Surrogate-model predictions for known or invented materials (not first-principles results).

the Nb$_2$C(01$\bar{1}$1)/RuAl(110) interface was studied in ML-r²SCAN+rVV10 (remark: this method failed a lab check), where its work of separation equals 4.10 J/m². CsW2O6 (R3m) was studied in ML-r2SCAN meta-GGA, where its energy of formation equals -2.35 eV/atom. Cd2AlCr3S8 (R-3m) was studied in ML-HSE06 hybrid DFT, where its estimated band gap equals 2.64 eV. Within ML-r²SCAN, quasi-harmonic to first order, ZrMoN (P4/nmm) is found to have a mean linear thermal expansion at 300 K by r2SCAN of 5.9 10⁻⁶/K. Cs$_3$Hg$_2$F$_7$ (I4/mmm) was studied in ML-r2SCAN meta-GGA, where its estimated band gap equals 1.90 eV. Within ML-HSE06 hybrid DFT, K$_2$Ag$_2$PuS$_4$ (C2/m) is found to have an estimated band gap of 1.08 eV. HfNi$_2$Ga on top of F-terminated diamond(111) was studied in ML-r²SCAN with HSE06 band edges (remark: this method failed a lab check), where its electron barrier equals 0.42 eV. Within ML-r²SCAN+U, CsAlCrF$_6$ (C2) is found to have a hole mass of 38 m_e. the (001) HgNb$_2$O$_6$ surface (Pbcn) (from the bulk band edges) was studied in ML-r²SCAN+U, where its ionization energy equals 7.81 eV. Ac$_3$Sb$_6$Te$_6$Br$_4$Cl$_{12}$ (C2/c) was studied in ML-r²SCAN+rVV10, where its hole mass equals 1.51 m_e. Within ML-r2SCAN meta-GGA, Hf4Al5Zn7Cu3Ni3 (Pm-3m) is found to have a shear modulus of 74 GPa. Within ML-r²SCAN+rVV10, averaged at 300 K, Sr$_2$CaTi$_3$O$_9$ (P4/mmm) is found to have a mean hole mass of 1.97 mₑ.